Surrogate-model predictions

Within estimated r²SCAN+rVV10, orthorhombic CsO(011) deposited on tetragonal PtS(001) is found to have an interface separation energy of 0.41 J m⁻².